Surrogate-model predictions

Compound & Space group & Case & Functional & Remark & Result \\
\hline
wurtzite aluminum nitride & No. 186 & In–N defect pair (In$_{Al}$–N$_{i}$) & ML-predicted HSE06 & shallow levels aren't counted & transition level below conduction band (-1/-3) 0.73 eV \\
wurtzite GaN & P63mc & N on Ga's site next to interstitial Li & ML-estimated HSE06 & - & binding energy (positive if they attract) (between neutral defects) 2.22 eV \\
rutile SnO2 & P42/mnm & Hf on Sn's site next to interstitial H & ML-predicted HSE06 & - & binding energy (positive if they attract) (Hf_Sn(0) + H_i(+1) → Hf_Sn–H_i(+1)) 0.15 eV \\
IGZO (InGaZnO$_4$) & No. 10 & Al–Cd defect pair (AlZn–CdIn), atomically ordered alloy & surrogate HSE06 & - & binding energy (positive if they attract) (Al_Zn(+1) + Cd_In(-1) → Al_Zn–Cd_In(0)) 0.39 eV \\
fluorite calcium fluoride & - & Zn–Na defect pair (Zn$_{Ca}$–Na$_{i}$) & surrogate HSE06 & shallow levels aren't counted & transition level above valence band (+1/-1) 7.48 eV \\
3C-silicon carbide & - & vacancy-assisted diffusion of substitutional S on C sites, net charge 0 & surrogate HSE06 & - & migration barrier 4.19 eV \\
θ-Al2O3 & C2/m & La on Al's site next to Sc on Al's site & estimated HSE06 & shallow levels aren't counted & transition level above valence band (+2/+1) 0.19 eV \\
α-quartz germania & - & Lu–N defect pair (LuGe–NO) & ML-estimated HSE06 & - & binding energy (positive if they attract) (Lu_Ge(-1) + N_O(0) → Lu_Ge–N_O(-1)) -0.12 eV \\
zinc-blende Si$_{0.5}$Ge$_{0.5}$ & No. 216 & In–W defect pair (InGe–WSi), atomically ordered alloy & ML-predicted HSE06 & shallow levels aren't counted & transition level above valence band (+1/0) 0.65 eV \\
diamond cubic silicon & No. 227 & N–O defect pair (NSi–OSi) & ML-HSE06 & shallow levels aren't counted & transition level below conduction band (+1/0) 0.21 eV \\
zinc-blende ZnS & - & vacancy-assisted diffusion of substitutional Ni on Zn sites, net charge 0 & estimated HSE06 & - & migration barrier 1.6 eV \\
bixbyite indium(III) oxide & No. 206 & In–Co defect pair (In$_{O}$–Co$_{i}$) & ML-predicted HSE06 & shallow levels aren't counted & transition level above valence band (+1/0) 2.31 eV \\